Compound	Method	Remark	Young's modulus [GPa]
amorphous Ti₂₂.₉Zr₈.₉Ba₂.₄O₆₅.₉	ML-r2SCAN+rVV10	a learned potential made the glass	117
amorphous Zr55Ba20Si14Hf11 oxide	ML-r2SCAN+rVV10	a learned potential made the glass	94
amorphous In₂₉.₉Si₄.₆Sn₃.₈O₆₁.₇	ML-r2SCAN+rVV10	a learned potential made the glass	105
amorphous Se61Mo39 oxynitride with 55% N	ML-r2SCAN+rVV10	a learned potential made the glass	44.6